Approximate values: calculated results with some random noise added.

According to approximate DFT (r2SCAN), the E(Si site, 2nd atomic layer of Si) − E(main interface site) for the Si₀.₅Ge₀.₅/Si(111) heterostructure with an interfacial Ge or Si atom replaced by C (areal density 1.95 × 10¹⁴ cm⁻²) (remark: the alloy is an ordered stand-in) equals -0.01 eV.
Here the solute energy measured from the principal interface site (substitutional for Ge, third Si₀.₇₅Ge₀.₂₅ atomic plane) for the Si/Si₀.₇₅Ge₀.₂₅(001) heterostructure with Al replacing an interfacial Ge or Si atom (areal density 1.66 × 10¹⁴ cm⁻²) (remark: the alloy is an ordered stand-in) is given by approximate DFT (r2SCAN) as about 0.1 eV.
The approximate hybrid DFT (HSE06) prediction for the E_rel of an interstitial in bulk Ge vs. the main interface site of interstitial Na at the Ge/Si(111) interface (areal density 1.95 × 10¹⁴ cm⁻²) is about 0.05 eV.
The predicted energy at the Ga site in bulk GaAs relative to the main interface site for substitutional Sn on the Al or Ga site at the AlAs/GaAs(001) heterointerface (areal density 1.56 × 10¹⁴ cm⁻²), using approximate DFT (r2SCAN), is -0.01 eV.
Based on approximate DFT (r2SCAN), the substitutional dopant energy in the sixth silicon atomic layer from the interface, referenced to the primary interface site for the Si₀.₅Ge₀.₅/Si(001) heterostructure with an interfacial Ge or Si atom replaced by Te (areal density 1.69 × 10¹⁴ cm⁻²) (remark: the alloy is an ordered stand-in) is estimated at 0.03 eV.
Modelling substitutional Si on the Ga or In site at the In₀.₂₅Ga₀.₇₅As/GaAs(001) heterointerface (areal density 1.56 × 10¹⁴ cm⁻²) with approximate DFT (r2SCAN), one finds that the E(Ga site, 7th GaAs atomic layer) − E(main interface site) is about 0.06 eV.
Checked the approximate DFT (r2SCAN) energy at the Si site in bulk Si₀.₇₅Ge₀.₂₅ relative to the main interface site for the Si₀.₇₅Ge₀.₂₅/Si(110) heterostructure with an interfacial Ge or Si atom replaced by Pb (areal density 1.19 × 10¹⁴ cm⁻²) (remark: the alloy is an ordered stand-in) and got 0.08 eV.
For a system consisting of the AlN/GaN(0001) heterostructure with an interfacial N atom replaced by Te (areal density 2.85 × 10¹⁴ cm⁻²), the approximate DFT (r2SCAN) energy at the N site in bulk GaN relative to the main interface site is 0.0 eV.
In approximate hybrid DFT (HSE06), the energy at the Si site in bulk Si₀.₅Ge₀.₅ relative to the main interface site associated with substitutional Mg on Ge or Si sites at the Si₀.₅Ge₀.₅/Ge(001) interface (areal density 1.55 × 10¹⁴ cm⁻²) (remark: the alloy is an ordered stand-in) is 0.43 eV.
For the AlN/GaN(0001) heterostructure with an interfacial N atom replaced by Se (areal density 2.85 × 10¹⁴ cm⁻²), we find the approximate DFT (r2SCAN) energy at the N site in bulk AlN relative to the main interface site to be 0.9 eV.
Here the energy change on moving the impurity from the main interface site to the Ga site in the second atomic layer of In₀.₅Ga₀.₅As for Mn_Al, Mn_Ga or Mn_In at the In₀.₅Al₀.₅As/In₀.₅Ga₀.₅As(001) interface (areal density 1.44 × 10¹⁴ cm⁻²) is given by approximate DFT (r2SCAN) as about 0.01 eV.
This section concerns the Si/Si₀.₇₅Ge₀.₂₅(001) heterostructure with S replacing an interfacial Ge or Si atom (areal density 1.66 × 10¹⁴ cm⁻²) (remark: the alloy is an ordered stand-in), whose solute energy measured from the principal interface site (substitutional for Ge, third Si₀.₇₅Ge₀.₂₅ atomic plane) in approximate DFT (r2SCAN) is 0.0 eV.
Method: approximate DFT (r2SCAN); property: E_rel of an interstitial in bulk Si vs. the main interface site; structure: the Cl interstitial at the interface between Si₀.₅Ge₀.₅ and the Si(001) substrate (areal density 1.69 × 10¹⁴ cm⁻²) (remark: the alloy is an ordered stand-in); value: about 0.13 eV.
For a system consisting of substitutional Al on the Ga or In site at the In₀.₂₅Ga₀.₇₅N/GaN(0001) heterointerface (areal density 2.85 × 10¹⁴ cm⁻²), the approximate DFT (r2SCAN) relative energy for Ga-site substitution in the 5th GaN atomic layer (main interface site taken as zero) is about 0.10 eV.
Note that the approximate DFT (r2SCAN) energy at the Si site in the sixth atomic layer of Si₀.₇₅Ge₀.₂₅ relative to the main interface site for Tl in place of Ge or Si at the interface of Si on Si0.75Ge0.25(001) (1.66×10¹⁴ per cm²) (remark: the alloy is an ordered stand-in) is about -0.04 eV.
We consider substitutional Si on the Al or In site at the In₀.₅Al₀.₅As/InP(001) heterointerface (areal density 1.43 × 10¹⁴ cm⁻²), for which the approximate hybrid DFT (HSE06) relative energy E_rel at the indium site in the 1st atomic plane of InP (main interface site taken as zero) is about 0.1 eV.
For reference, the approximate hybrid DFT (HSE06) energy at the As site in bulk GaAs relative to the main interface site for the In₀.₂₅Ga₀.₇₅As/GaAs(001) heterostructure with an interfacial As atom replaced by Te (areal density 1.56 × 10¹⁴ cm⁻²) is about 0.1 eV.
